Estimates from a network trained on simulations for possibly hypothetical materials.

formula	space group	system	theory	remark	result
melt-quenched amorphous Ge0.49Si0.23W0.15La0.13O2.08	-	-	ML-r2SCAN+rVV10	a learned potential made the glass	density 4.22 g/cm^3
Ga2 Pd3 Ru1 Sc2(11-20)	P-6m2, No. 187	-	ML-r²SCAN	-	γ_surf 1.53 J m-2
junction between MgS0.8125Se0.1875 and AlP (substrate: GaP(110))	-	-	ML-HSE06 with spin–orbit coupling	this method failed a lab check	ΔE_v (MgS0.8125Se0.1875 relative to AlP) -1.32 eV
Ca(111)/Zr-terminated SrZrO3(101) interface	-	-	ML-r2SCAN+rVV10	this method failed a lab check	work of separation 1.33 J m-2
FeAs4	C2221	C on As's site	ML-HSE	further charges may be stable	acceptor level (0/-) above E_v 0.74 eV
Ga1 Ni5 Y12	Immm, No. 71	-	ML-r²SCAN	-	E_f -0.31 eV atom⁻¹
Ba1 O10 V5	P-1, No. 2	-	ML-r²SCAN	-	rigidity modulus 64 GPa
B2 C2 Mg1	Cmce, No. 64	Al-for-Mg substitution (AlMg), growth conditions most conducive to defect formation	ML-r2SCAN with HSE06 band edges	further charges may be stable	E_form (E_F at midgap) 0.40 eV
Cs2ReH9	P-62m	-	ML-r²SCAN	without LO-TO splitting	highest optical phonon frequency at Γ 2140 cm^-1
Ba1 Ca6 P20 Zn4	P4/ncc, No. 130	-	ML-r²SCAN	-	direction-averaged phonon thermal conductivity of the isotopically pure crystal at 300 K from the Boltzmann transport equation with r2SCAN 1.46 W/(m·K)
Cr1 O4 Zn1	Cmcm, No. 63	Al-for-Zn substitution (AlZn)	ML-r2SCAN with HSE06 band edges	further charges may be stable	donor level (+/0) above E_v 2.56 eV
Ta5Ge3B	P63/mcm	-	ML-GGA-PBEsol	-	E_f -0.51 eV atom⁻¹
YF3	P63/m	La on Y's site, in the growth that favours it most	ML-r2SCAN with HSE06 band edges	further charges may be stable	E_form (E_F at midgap) 0.34 eV
B2 Co1 Hf1 O6	R-3, No. 148	-	ML-r2SCAN+U	without LO-TO splitting	highest optical phonon frequency at Γ 1255 cm^-1
ordered Sr0.5Ca0.5ZnFeP2O8	C2/m, No. 12	-	ML-r2SCAN+U	-	compression modulus 109 GPa
Ag4 Sb1 Sn1(114)	Pnma, No. 62	-	ML-RPBE	-	nitrogen adsorption energy calculated with the RPBE functional 1.73 eV